Output of a DFT surrogate

V2CrMoO8 (P21/m) by ML-DFT-HSE06 → predicted electronic band gap 1.64 eV
C9H10ClNO2 (P-1) by ML-DFT-HSE06 → predicted electronic band gap 3.91 eV
AsN3H6F2 (R32) by ML-DFT-HSE06 → predicted electronic band gap 5.30 eV
C22H16Pa2NiN8O8 (P-1) by ML-DFT-HSE06 → predicted electronic band gap 3.30 eV
K3Rb2MnCl9 (P6/mmm) by ML-DFT-HSE06 → predicted electronic band gap 1.86 eV
K2CaNb2Ag6F23 (C222) by ML-DFT-HSE06 → predicted electronic band gap 0.00 eV
Bi2TeO6 (Cmce) by ML-DFT-HSE06 → predicted electronic band gap 2.92 eV
Tl3BrF2 (P42/mnm) by an ML model of an optimally tuned hybrid with spin-orbit coupling → predicted electronic band gap 3.47 eV
MgAl4As4Se (R-3m) by ML-DFT-HSE06 → predicted electronic band gap 1.90 eV
Na2Li2Sc2Hg5Te10 (P-1) by ML-HSE06+D3 → predicted electronic band gap 1.42 eV
Be4Zn3Al5O16 (C2/m) by ML-DFT-HSE06 → predicted electronic band gap 0.13 eV
B3O4F (P2/c) by ML-DFT-HSE06 → predicted electronic band gap 8.75 eV